Machine-learning estimates, not calculations

Compound, Space group, System, Theory, Result
Al2O3, -, "mobile interstitial Ru, q = +2, θ-phase", surrogate HSE06, kinetic barrier to long-range diffusion 1.29 eV
4H-SiC, -, "As interstitial, q = +2", ML-r2SCAN, energy barrier for diffusion (excluding formation) 2.02 eV
wurtzite GaN, -, Ta_Ga substitutional defect and N at an interstitial site on neighbouring sites, ML-HSE06, binding energy in the neutral charge state 2.24 eV
HfO2, Pca21, one Li atom in an interstitial position as a nearest neighbour of Ni at an interstitial site, estimated HSE06, binding energy (positive if they attract) (Li_i(+1) + Ni_i(+1) → Li_i–Ni_i(+2)) -0.07 eV
SiO2, P3221, "I migration by the vacancy mechanism, α-quartz, on O's site, paired with a vacancy of O, charge +1", surrogate HSE06, energy barrier for diffusion (excluding formation) 5.03 eV
Si, -, "interstitial Au carrying total charge -1, diamond-cubic", ML-predicted r2SCAN, activation energy for migration 0.62 eV